Neural-network predictions for possibly hypothetical materials (not calculations):

Formula; Symmetry; Case; Functional; Remark; Transition level above valence band (+1/0) [eV]
cubic O4Sc2Zn; Fd-3m; vanadium dopant on a scandium site; ML-r2SCAN with HSE06 band edges; further charges may be stable; 2.78
CaGaO(BO3); Ccc2; Si on B's site; ML-HSE06; further charges may be stable; 4.89
trigonal BaO6PdTe; P312; V_O defect; ML-r2SCAN with HSE06 band edges; further charges may be stable; 1.56
tetragonal AlN; P42/mnm; Ti_Al defect; ML-DD-RSH-CAM; further charges may be stable; 3.90
Ac5Gd3Y3In5O24; P-1; Y vacancy; ML-HSE06; further charges may be stable; 1.00
Ge4Te3Se; R3m; Sb on Ge's site; ML-HSE06; further charges may be stable; 0.42
BiIrO3; P6322; interstitial Ir; ML-r2SCAN with HSE06 band edges; further charges may be stable; 0.75
triclinic Li3Na3NbS8Ta; P1; Ta_Li defect; ML-r2SCAN with HSE06 band edges; further charges may be stable; 2.14
orthorhombic Au3NbS2Se2; Cmm2; V_Se defect; ML-HSE06; further charges may be stable; 0.01
monoclinic In2Te5Zn2; C2; V_In defect; ML-r2SCAN+rVV10 with HSE06 band edges; further charges may be stable; 0.26
rhombohedral Al4C3; R-3m; P_C defect; ML-r2SCAN with HSE06 band edges; further charges may be stable; 2.12
tetragonal O4SnTi; I41/a; N_O defect; ML-HSE06; further charges may be stable; 1.59